# Predictions of a model fitted to DFT for known or invented materials (not calculations)

* BiVO<sub>3</sub> (R3c): ML-r2SCAN meta-GGA bulk elastic modulus 126 GPa